Ag₂Cu₃NiF₁₀ in C2/m, #12
functional: ML-r²SCAN+U
ferromagnetic stabilization energy relative to the lowest competing magnetic order: -5 meV per magnetic atom

CuZn19SnTi19N40 in P1
functional: ML-r2SCAN
ferromagnetic stabilization energy relative to the lowest competing magnetic order: 0 meV per magnetic atom

Ti₃Co₇Cu₅ in Fm3̄m, #225
functional: ML-r2SCAN
ferromagnetic stabilization energy relative to the lowest competing magnetic order: -2 meV per magnetic atom

Mn2Ag3 in P4/m
functional: ML-r2SCAN
ferromagnetic stabilization energy relative to the lowest competing magnetic order: -92 meV per magnetic atom